compound; symmetry; case; functional; remark; result
barium magnesium oxide (BaMg3O4); Pmn2_1; (120) face; ML-r2SCAN+rVV10; -; ionisation energy 3.95 eV
magnesium aluminum silicide (Mg2Al3Si); R-3m; (01-15) face; ML-r²SCAN; -; surface energy 0.78 J/m2
a-Ge-Te-Se-S (25 at.% Te, 24 at.% Se and 7 at.% S, balance Ge); -; -; ML-r2SCAN+rVV10; a learned potential made the glass; formation energy -0.06 eV atom⁻¹
TlPaO3; Fd-3m; neutral Pa vacancy, Pa-rich; ML-r²SCAN; -; formation energy E_f 14.63 eV
intermetallic Mn4IrBi; Amm2; -; ML-r²SCAN; -; formation energy from the elements -0.11 eV atom⁻¹
lead fluoride (PbF4); C2/m; -; ML-r²SCAN; -; rigidity modulus 16.6 GPa
bismuth sulfide (Bi2S3); R-3m; V_{Bi} migration, ion charge: 3, path: the easiest; ML-HSE06 on a learned potential's paths; -; E_m 1.19 eV
P63/mmc Li3As(0001) on F-43m BeS(110); -; -; ML-r2SCAN+rVV10; this method failed a lab check; work of separation 0.39 J/m2
Mn6P2Te3; Cmme; -; ML-r2SCANh; -; clamped-ion dielectric permittivity ε(∞) 9.0
Sr3SiO; Pnma; (001) surface, from the bulk band edges; ML-HSE; -; ionisation energy 1.83 eV
AgIn(CO3)2; R3; at 300 K; ML-r2SCAN+U; -; lattice thermal conductivity without isotope scattering 1.88 W/(m·K)
largely disordered Al3Pt/amorphous ZrO2 gate stack; -; -; ML-r²SCAN; "a learned potential made the glass; this method failed a lab check"; effective metal work function 3.60 eV
lanthanum platinum phosphide (La2Pt4P); P2_1/m; (10-2) face; ML-GGA-PBEsol; -; workfunction 3.54 eV
Pm-3m BaRuO3(100) covered by Fd-3m C(100); -; -; ML-r2SCAN+rVV10 with HSE06 band edges; -; valence-band offset (C minus BaRuO3) 0.68 eV
AgCd2InS4; I-42m; Li on Cd's site, in the growth that favours it most; ML-r2SCAN with HSE06 band edges; further charges may be stable; E_form (E_F at midgap) 0.44 eV
BaK2I6; Cmc21; -; ML-HSE; -; estimated energy band gap 2.39 eV